{"compound": "PrCr3N9·3H2O", "space_group": "No. 174", "method": "ML-r²SCAN", "remark": "4f levels left out", "predicted band gap E_g [eV]": 0.89}
{"compound": "YNi3 on Si(001), with segregated C", "method": "ML-r2SCAN with HSE06 band edges", "remark": "this method failed a lab check", "n-type SBH [eV]": 0.33}